Predictions of a model fitted to DFT for materials that may not exist (not first-principles results).

Q: What does ML-r2SCAN+U+rVV10 give for SrGeBr4 in #12?
A: The E_form is -1.45 eV/atom.

Task: estimate the ML-r2SCAN result for Cu9In2Dy in #194.
Answer: E_form -0.15 eV/atom

Task: estimate the ML-r2SCAN result for MoZnO4 in #82.
Answer: E_form -1.89 eV/atom

Task: estimate the ML-r2SCAN+rVV10 result for ReRbO4 in #60.
Answer: E_form -2.04 eV/atom